Estimated by a model fitted to DFT

## monoclinic NbTe$_2$(10$\bar{1}$)/cubic TiRu(110) junction
surrogate r2SCAN+rVV10 results
work of interfacial separation: 1.9 J/m2

## rhombohedral Ti$_5$Al$_2$C$_3$(0001)/fluorite CaF$_2$(111) junction
surrogate r2SCAN+rVV10 results
remark: this method failed a lab check: work of separation
work of interfacial separation: 0.8 J/m2